# Neural-network predictions for materials that may not exist (not first-principles results)

ML-r2SCAN run on BaTa/Al2O3 gate stack (remark: a learned potential made the glass; this method failed a lab check) finished: effective work function (EWF) = 3.23 eV